Estimates, from a fitted model

# ML-estimated T_m [K]; ML-estimated average atomic volume [Å³]; ML-estimated total thermal conductivity [W/(cm K)]; ML-estimated formation enthalpy [eV per atom]; ML-estimated Debye temperature [K]
ytterbium fluoride YbF$_{13}$ 240, 15.6, 0.0161, -1.2, 177
F2Sm 1600, 15.4, 0.053, -3.9, 317
europium bismuth oxide EuBi$_{2}$O$_{4}$ (Pbcn, #60) 1300, 17.7, 0.0157, -2.0, 213
intermetallic CaZn 930, 26, 0.68, -0.24, 263
cesium calcium antimonide CsCaSb 1300, 42, 0.0122, -0.9, 154
C$_{6}$I$_{4}$O$_{2}$ 670, 23, 0.0261, 0.03, 155
SrCo2O4 1800, 11.8, 0.051, -1.9, 418
In4Os 1100, 23, 0.082, -0.05, 238
C$_{6}$Rb$_{4}$O$_{2}$ (P2$_{1}$/c, #14) 850, 22, 0.0155, -0.53, 190
Er$_{3}$Cd$_{4}$GaTe$_{2}$S$_{16}$ 1100, 24, 0.0089, -1.0, 237
Cd$_{2}$As$_{3}$K 970, 27, 0.0122, -0.29, 199
Fe16H18N4O4 920, 7.9, 0.080, -0.37, 453
AsBaS3 1100, 27, 0.0100, -1.2, 216
iron manganese silicide FeMnSi 1500, 11.9, 0.117, -0.35, 545
cesium platinum chloride CsPt$_{2}$Cl$_{5}$ 710, 27, 0.0111, -1.0, 127
bismuth sulfide Bi$_{12}$S 560, 33, 0.050, -0.02, 116
cesium gadolinium lanthanum chloride Cs$_{3}$Gd$_{0.96}$La$_{0.04}$Cl$_{6}$ 1000, 38, 0.0074, -2.5, 148
cesium selenide Cs$_{2}$Se 920, 44, 0.0078, -1.3, 114
copper iodide CuI$_{2}$ 650, 32, 0.0148, -0.23, 134
Zr$_{3}$ScTi$_{6}$Fe$_{2}$Sn$_{3}$ 1600, 18.8, 0.064, -0.44, 335
SrGa$_{2}$GeSe$_{6}$ 1100, 26, 0.0070, -1.0, 220
intermetallic BaIr$_{9}$Pd$_{2}$ 2100, 16.0, 0.266, -0.09, 297
Rb0.3Zn0.7 600, 28, 0.143, -0.06, 159
ZnSe13Cu2Bi6Ge 950, 26, 0.0061, -0.37, 175
tungsten iodide WI$_{4}$ 760, 36, 0.0134, -0.18, 107
ZrC$_{0.8}$O$_{0.2}$ 3500, 12.8, 0.330, -1.5, 654
intermetallic Ce$_{2}$Al$_{3}$ 1500, 24, 0.071, -0.51, 289
thallium cadmium tin oxide Tl$_{2}$CdSnO$_{4}$ 1100, 17.2, 0.0150, -1.2, 202
YbCr2CdCl11 770, 25, 0.0106, -1.6, 204
HReO4 510, 13.4, 0.0261, -1.4, 215
Ir$_{0.6499}$C$_{0.0201}$Se$_{2}$ 1300, 19.9, 0.0330, -0.37, 262
cesium calcium bromide CsCa$_{2}$Br$_{3}$ 1000, 35, 0.057, -2.0, 167